Predictions of a model fitted to DFT for possibly hypothetical materials:

According to ML-DFT-r2SCAN, Ra5Yb8Hg4O21 (space group I4/m) has a mh of 5.4 m_0.
According to ML-DFT-r2SCAN, PtSi3P2 (space group P1) has a mh of 0.34 m_0.
According to ML-r2SCAN+rVV10, Hg3Mn2Te5 (space group I-4m2) has a mh of 0.75 m_0.
According to ML-HSE06 with spin-orbit coupling where it matters, averaged at 300 K, over all directions, TlCu2AsS4 (space group I-42m) has a ⟨mh*⟩ (HSE06) of 0.78 m_0.